Estimates for ideal, clean interfaces

At the estimated r2SCAN+rVV10 level, Fm-3m MgS(100) on F-43m BeTe(110) shows an interfacial work of separation of 0.2 J/m².
At the estimated r2SCAN+rVV10 level, a LaPd3(100) [Pm-3m]/Li(110) [Im-3m] stack shows an interfacial work of separation of 2.9 J/m².